# Estimates from a network trained on simulations for known or invented materials

compound & space group & case & method & remark & result \\
\hline
LaPb3/GaAs(001) Schottky contact & - & - & ML-DFT-r2SCAN & - & interfacial energy γ -0.05 J m⁻² \\
monolayer InSe on VS2 & - & - & ML-r2SCAN+rVV10 with HSE06 band edges & this method failed a lab check & ΦBn 1.40 eV \\
GeO8Zr3 & No. 121 & neutral Ge vacancy (VGe), germanium-rich environment & ML-DFT-r2SCAN & - & ΔEf 9.84 eV \\
AsBiFr2Po2Tl2 & No. 4 & T = 300 K & ML-DFT-r2SCAN & - & lattice contribution to thermal conductivity in the isotopically pure limit 0.240 W/mK \\
B4Ga2Mn4O12Pt(1 1 0) surface & No. 121 & - & ML-r2SCAN+U & - & IP 4.86 eV \\
β-AlxIn1−xGaO3 (x = 0.75)/β-Al1.5In0.25Ga0.25O3 heterojunction (substrate: β-Al1.5Ga0.5O3(010)) & - & - & an ML model of a dielectric-dependent hybrid with spin–orbit coupling & this method failed a lab check & band offset CBM(β-Al1.5In0.25Ga0.25O3) − CBM(β-Al0.75In0.25GaO3) 0.49 eV \\
BeC2Y2 & No. 15 & - & ML-DFT-r2SCAN & - & plasma frequency 1.72 eV \\
Mo3O12Zn4 & No. 62 & - & ML-r2SCAN+U & - & compression modulus 84 GPa \\
glassy Ni0.82O0.18 (2.362 g/cc) & - & - & ML-r2SCAN+rVV10 & a learned potential made the glass & formation energy per atom (E_form) -0.06 eV atom⁻¹ \\
Hf3Zn on amorphous HfO2 & - & - & ML-DFT-r2SCAN & a learned potential made the glass; this method failed a lab check & effective metal work function 3.51 eV \\
FO17Pr5Se3Si2 & No. 2 & migration of the Pr vacancy, ion charge: 2, path: the easiest & ML-HSE06 on a learned potential's paths & - & migration barrier Em 2.23 eV \\
TaFeSe3 in bilayer form & - & - & ML-r2SCAN+rVV10 & this method failed a lab check & interfacial work of separation 0.315 J m⁻² \\
PdRh4Sn3Sr2 & No. 115 & - & ML-DFT-r2SCAN & - & plasma frequency 2.99 eV \\
glassy silicon magnesium boron oxynitride (Mg/(Si+Mg+B) = 0.39, B/(Si+Mg+B) = 0.08, N/(N+O) = 0.38) & - & - & ML-DFT-r2SCAN & a learned potential made the glass & ε(0) 8.0 \\
glassy Ge0.29Se0.21S0.5 & - & - & ML-r2SCAN+rVV10 & a learned potential made the glass & ρ 3.03 g/cm3 \\
bilayer Nb2Se3 & - & - & ML-r2SCAN+rVV10 & this method failed a lab check & interfacial work of separation 0.373 J m⁻² \\